1. monoclinic AgNiF₄ (silver nickel fluoride) (P2₁/c): ML-r²SCAN+U shifted to the HSE06 gap birefringence Δn at 589 nm 0.44
2. orthorhombic CdAg₂SeBr₂ (Cmc2₁): ML-r²SCAN+rVV10 shifted to the HSE06 gap birefringence Δn at 589 nm 0.101
3. orthorhombic SrMoAs₂O₈ (Pccn): ML-r²SCAN+U shifted to the HSE06 gap birefringence Δn at 589 nm 0.111
4. mottramite (PbCuVO₅H): ML-r²SCAN+U shifted to the HSE06 gap birefringence Δn at 589 nm 0.090